Cu2GaAlSe2S2 in C2, Si on Al's site, in the growth that favours it most by ML-r²SCAN with HSE06 band edges (remark: further charges may be stable) => formation energy with Fermi level at valence band top (charge 0) 1.69 eV
rhombohedral ordered CdTe$_{0.25}$Se$_{0.75}$ in R3m, #160, In incorporated on the Cd sublattice (InCd), optimal growth conditions for forming the defect by ML-r²SCAN+rVV10 with HSE06 band edges (remark: further charges may be stable) => formation energy with Fermi level at valence band top (charge 0) 0.16 eV
tetragonal Ta$_9$VO$_{25}$ in I$\bar{4}$, #82, F incorporated on the O sublattice ($\mathrm{F_{O}}$), optimal growth conditions for forming the defect by ML-r²SCAN with HSE06 band edges (remark: further charges may be stable) => formation energy with Fermi level at valence band top (charge 0) 0.40 eV
tetragonal Ga$_2$NAs in P$\bar{4}$m2, #115, Mg incorporated on the Ga sublattice (MgGa), optimal growth conditions for forming the defect by ML-r²SCAN+rVV10 with HSE06 band edges (remark: further charges may be stable) => formation energy with Fermi level at valence band top (charge 0) 1.34 eV
cubic potassium hexafluoropalladate(IV) in Fm$\bar{3}$m, #225, O incorporated on the F sublattice (OF), optimal growth conditions for forming the defect by ML-r²SCAN with HSE06 band edges (remark: further charges may be stable) => formation energy with Fermi level at valence band top (charge 0) 1.76 eV
orthorhombic Sr$_2$MgBiSb in Cmc2$_1$, #36, Ga incorporated on the Mg sublattice (GaMg), optimal growth conditions for forming the defect by ML-r²SCAN+rVV10 with HSE06 band edges (remark: further charges may be stable) => formation energy with Fermi level at valence band top (charge 0) 1.02 eV
trigonal AlSiO$_3$ in P$\bar{3}$1m, #162, F incorporated on the O sublattice (FO), optimal growth conditions for forming the defect by ML-r²SCAN with HSE06 band edges (remark: further charges may be stable) => formation energy with Fermi level at valence band top (charge 0) 2.82 eV
rhombohedral RbPaSb$_2$ in R$\bar{3}$m, #166, native Sb interstitial ($\mathrm{Sb_{i}}$), optimal growth conditions for forming the defect by ML-r²SCAN with HSE06 band edges (remark: further charges may be stable) => formation energy with Fermi level at valence band top (charge 0) 1.92 eV
triclinic Sc$_{11}$Ga$_{20}$CrO$_{48}$ in P1, #1, Cl incorporated on the O sublattice (ClO), optimal growth conditions for forming the defect by ML-r²SCAN with HSE06 band edges (remark: further charges may be stable) => formation energy with Fermi level at valence band top (charge 0) 3.04 eV
monoclinic Na$_2$Al$_3$CuAs$_4$ in P2/c, #13, vacant As site (VAs), optimal growth conditions for forming the defect by ML-r²SCAN+rVV10 with HSE06 band edges (remark: further charges may be stable) => formation energy with Fermi level at valence band top (charge 0) 2.41 eV
GaBi25O39 in #1, aluminum-on-bismuth substitution, Δμ at the growth limit of lowest defect ΔH_f by ML-r²SCAN with HSE06 band edges (remark: further charges may be stable) => formation energy with Fermi level at valence band top (charge 0) 1.46 eV
orthorhombic phosphorus in Cmce, #64, substitutional N (NP), optimal growth conditions for forming the defect by ML-r²SCAN+rVV10 with HSE06 band edges (remark: further charges may be stable) => formation energy with Fermi level at valence band top (charge 0) 1.73 eV
Cs6WAs4 in P-43m, Ba on Cs's site, in the growth that favours it most by ML-r²SCAN with HSE06 band edges (remark: further charges may be stable) => formation energy with Fermi level at valence band top (charge 0) 0.82 eV
tetragonal BeCdS$_2$ in P$\bar{4}$m2, #115, antisite S on the Cd sublattice (SCd), optimal growth conditions for forming the defect by ML-r²SCAN+rVV10 with HSE06 band edges (remark: further charges may be stable) => formation energy with Fermi level at valence band top (charge 0) 1.88 eV
monoclinic Zn$_3$TeS$_2$ in Cc, #9, antisite Te on the S sublattice (TeS), optimal growth conditions for forming the defect by ML-r²SCAN+rVV10 with HSE06 band edges (remark: further charges may be stable) => formation energy with Fermi level at valence band top (charge 0) 0.05 eV
orthorhombic Sr$_3$HfF$_{10}$ in Cmcm, #63, vacant F site (VF), optimal growth conditions for forming the defect by ML-r²SCAN with HSE06 band edges (remark: further charges may be stable) => formation energy with Fermi level at valence band top (charge 0) 1.22 eV
monoclinic Sb$_2$AsS$_2$ in C2/m, #12, Cl incorporated on the S sublattice (ClS), optimal growth conditions for forming the defect by ML-r²SCAN+rVV10 with HSE06 band edges (remark: further charges may be stable) => formation energy with Fermi level at valence band top (charge 0) 0.67 eV
hexagonal Li$_{26}$AgBi$_9$ in P$\bar{6}$2m, #189, Y incorporated on the Ag sublattice (YAg), optimal growth conditions for forming the defect by ML-r²SCAN+rVV10 with HSE06 band edges (remark: further charges may be stable) => formation energy with Fermi level at valence band top (charge 0) 2.06 eV
orthorhombic Mg$_3$HfF$_{10}$ in Cmcm, #63, vacant F site (VF), optimal growth conditions for forming the defect by ML-r²SCAN with HSE06 band edges (remark: further charges may be stable) => formation energy with Fermi level at valence band top (charge 0) 1.37 eV
monoclinic Au$_2$MgSiSe$_3$S in Cm, #8, vacant S site (VS), optimal growth conditions for forming the defect by ML-r²SCAN with HSE06 band edges (remark: further charges may be stable) => formation energy with Fermi level at valence band top (charge 0) 1.50 eV
orthorhombic bismuth indate in Pna2$_1$, #33, Cl incorporated on the O sublattice (ClO), optimal growth conditions for forming the defect by ML-r²SCAN with HSE06 band edges (remark: further charges may be stable) => formation energy with Fermi level at valence band top (charge 0) 3.41 eV
monoclinic Mg$_2$Cd$_2$Te$_3$Se in C2, #5, Cr incorporated on the Mg sublattice (CrMg), optimal growth conditions for forming the defect by ML-r²SCAN+rVV10 with HSE06 band edges (remark: further charges may be stable) => formation energy with Fermi level at valence band top (charge 0) 0.89 eV
rhombohedral Ba$_3$Al$_3$As$_5$ in R$\bar{3}$c, #167, K incorporated on the Ba sublattice (KBa), optimal growth conditions for forming the defect by ML-r²SCAN+rVV10 with HSE06 band edges (remark: further charges may be stable) => formation energy with Fermi level at valence band top (charge 0) 0.57 eV
cubic Ga$_8$SbN$_7$ in F$\bar{4}$3m, #216, antisite Sb on the N sublattice (SbN), optimal growth conditions for forming the defect by ML-r²SCAN with HSE06 band edges (remark: further charges may be stable) => formation energy with Fermi level at valence band top (charge 0) 3.25 eV
tetragonal Ta$_2$RuPtSn$_2$ in I$\bar{4}$2d, #122, In incorporated on the Sn sublattice (InSn), optimal growth conditions for forming the defect by ML-r²SCAN with HSE06 band edges (remark: further charges may be stable) => formation energy with Fermi level at valence band top (charge 0) 1.18 eV
SrMg2Bi2 in P-3m1, Te on Bi's site, in the growth that favours it most by ML-r²SCAN+rVV10 with HSE06 band edges (remark: further charges may be stable) => formation energy with Fermi level at valence band top (charge 0) 0.87 eV
SrMgP3O2N5 in P21/c, interstitial H, in the growth that favours it most by ML-r²SCAN with HSE06 band edges (remark: further charges may be stable) => formation energy with Fermi level at valence band top (charge 0) 3.09 eV
CuGaO2 in R-3m, Ni on Cu's site, in the growth that favours it most by ML-r²SCAN with HSE06 band edges (remark: further charges may be stable) => formation energy with Fermi level at valence band top (charge 0) 1.63 eV
monoclinic MnZn$_2$Te$_3$ in Cc, #9, vacant Mn site (VMn), optimal growth conditions for forming the defect by ML-r²SCAN+rVV10 with HSE06 band edges (remark: further charges may be stable) => formation energy with Fermi level at valence band top (charge 0) 1.56 eV
tetragonal Cd$_2$GeSnP$_4$ in I$\bar{4}$, #82, antisite Sn on the Ge sublattice (SnGe), optimal growth conditions for forming the defect by ML-r²SCAN with HSE06 band edges (remark: further charges may be stable) => formation energy with Fermi level at valence band top (charge 0) 0.01 eV
cubic barium stannate in Pm$\bar{3}$m, #221, F incorporated on the O sublattice (FO), optimal growth conditions for forming the defect by ML-r²SCAN with HSE06 band edges (remark: further charges may be stable) => formation energy with Fermi level at valence band top (charge 0) 0.36 eV
tetragonal copper tungsten sulfide in P$\bar{4}$2m, #111, native Cu interstitial ($\mathrm{Cu_{i}}$), optimal growth conditions for forming the defect by ML-r²SCAN+rVV10 with HSE06 band edges (remark: further charges may be stable) => formation energy with Fermi level at valence band top (charge 0) 1.15 eV